{"compound": "La₄CSb₂", "space_group": "I4/mmm, tetragonal", "method": "ML-r2SCAN+rVV10", "plasma frequency [eV]": 2.95}
{"compound": "Zn₂LaSn₅", "space_group": "Pbam, orthorhombic", "method": "ML-r²SCAN", "plasma frequency [eV]": 5.30}
{"compound": "Mg4Mn2NbGe2Se12", "space_group": "P42/m", "method": "ML-r2SCAN+rVV10", "plasma frequency [eV]": 0.94}
{"compound": "NiAuSb", "space_group": "P3m1", "method": "ML-r2SCAN+rVV10", "plasma frequency [eV]": 6.28}